Output of a DFT surrogate

1. monoclinic Lu₂RuO₅ in C2/c, neutral oxygen vacancy defect (VO), at the O-rich extreme: ML-HSE06 energy of formation 3.83 eV
2. tetragonal Cu₂InBS₄ in I4̄2m, neutral copper vacancy defect (VCu), at the Cu-rich extreme: ML-r²SCAN+rVV10 energy of formation 0.25 eV
3. monoclinic ordered In₆.₇₅Ga₀.₂₅P₆N in C2/c, neutral nitrogen vacancy defect (VN), at the N-rich extreme: ML-r2SCAN energy of formation 0.91 eV
4. monoclinic Y₄Ga₅Si₂ in P2/m, neutral silicon vacancy defect (VSi), at the Si-rich extreme: ML-r2SCAN energy of formation 1.85 eV
5. orthorhombic RaAg₂Te₂ in Pnma, neutral tellurium vacancy defect (VTe), at the Te-rich extreme: ML-r²SCAN+rVV10 energy of formation 2.16 eV
6. monoclinic BaUTe₄ in C2/m, neutral tellurium vacancy defect (VTe), at the Te-rich extreme: ML-r²SCAN+rVV10 energy of formation 0.92 eV
7. orthorhombic ordered TiGe₀.₅Si₀.₅ in Amm2, neutral silicon vacancy defect (VSi), at the Si-rich extreme: ML-r2SCAN energy of formation 2.24 eV
8. rhombohedral Y₂PbAt₂ in R3̄m, neutral astatine vacancy defect (VAt), at the At-rich extreme: ML-r²SCAN+rVV10 energy of formation 3.09 eV
9. cubic Cu₃Ca in Fm3̄m, neutral copper vacancy defect (VCu), at the Cu-rich extreme: ML-r2SCAN energy of formation -0.12 eV
10. orthorhombic ScTiMgN in Cmcm, neutral magnesium vacancy defect (VMg), at the Mg-rich extreme: ML-r2SCAN energy of formation 1.53 eV
11. cubic ordered InSb₀.₁₂₅As₀.₈₇₅ in F4̄3m, neutral arsenic vacancy defect (VAs), at the As-rich extreme: ML-r2SCAN energy of formation 2.53 eV
12. orthorhombic SrMoO₃ in Pnma, neutral oxygen vacancy defect (VO), at the O-rich extreme: ML-r²SCAN+U energy of formation 5.39 eV
13. cubic Ti₃Zn₂AlN in Fd3̄m, neutral titanium vacancy defect (VTi), at the Ti-rich extreme: ML-r2SCAN energy of formation 3.19 eV
14. orthorhombic SrRhGa₂ in Cmcm, neutral strontium vacancy defect (VSr), at the Sr-rich extreme: ML-r2SCAN energy of formation 2.87 eV
15. hexagonal Li₇Tc₂Sn₂Se₆O₂ in P6̄2m, neutral selenium vacancy defect (VSe), at the Se-rich extreme: ML-r2SCAN energy of formation 2.58 eV
16. hexagonal YPdCd in P6̄2m, neutral yttrium vacancy defect (VY), at the Y-rich extreme: ML-r2SCAN energy of formation 3.06 eV